Rb3TaTe2S2 in P-1 by ML-r2SCAN+rVV10 → VB1–VB2 splitting 0.120 eV
Ti2Pt2AlSb in I-42d by ML-r²SCAN → VB1–VB2 splitting 0.000 eV
B15H16O2 in P21 by ML-r2SCAN+rVV10 → VB1–VB2 splitting 0.000 eV
Sr3MoN4 in Pmn21 by ML-r²SCAN → VB1–VB2 splitting 0.010 eV
AlSiP in R3m by ML-r2SCAN+rVV10 → VB1–VB2 splitting 0.003 eV
YIn(BiO3)2 in R-3 by ML-r²SCAN → VB1–VB2 splitting 0.076 eV
BaPr2Ti3O10 in Cmcm by ML-r²SCAN → VB1–VB2 splitting 0.000 eV
C12H30O24Tb2 in P-1 by ML-r2SCAN+rVV10 → VB1–VB2 splitting 0.029 eV